{"compound": "Bi6TiO8(PO4)2", "space_group": "C2, #5", "method": "ML-r²SCAN", "formation enthalpy [eV per atom]": -2.0}
{"compound": "film of cubic aluminum phosphide (110) on hexagonal SrIn2P2 (0001), coincidence cell 2", "method": "ML-r²SCAN+rVV10 with HSE06 band edges", "valence-band edge of AlP above that of SrIn2P2 [eV]": -1.3}
{"compound": "TaNb4S4", "space_group": "R3m, #160", "system": "neutral Ta vacancy (V_Ta), Ta-rich", "method": "ML-r²SCAN", "E_form [eV]": 1.4}
{"compound": "NaAlS2", "space_group": "I-42d, #122", "system": "(102) face, from the bulk band edges", "method": "ML-r²SCAN", "VBM depth below vacuum [eV]": 6.5}
{"compound": "rhombohedral Te4O9 (0001)/hexagonal scandium oxysulfide (0001) stack", "method": "ML-r²SCAN+rVV10", "remark": "this method failed a lab check", "ideal work of separation [J/m^2]": 0.5}
{"compound": "monolayer Bi2Te3 on Sb(01-12)", "method": "ML-r²SCAN+rVV10 with HSE06 band edges", "remark": "this method failed a lab check", "n-type barrier height [eV]": -0.6}
{"compound": "In0.375Al0.5625Ga0.0625P/GaAs0.125P0.875 heterojunction on GaAs(110)", "method": "ML-HSE06 + SOC", "remark": "this method failed a lab check", "conduction-band edge of GaAs0.125P0.875 above that of In0.375Al0.5625Ga0.0625P [eV]": 0.0}
{"compound": "AlVO4", "space_group": "P2/c, #13", "method": "ML-HSE", "formation enthalpy [eV per atom]": -2.7}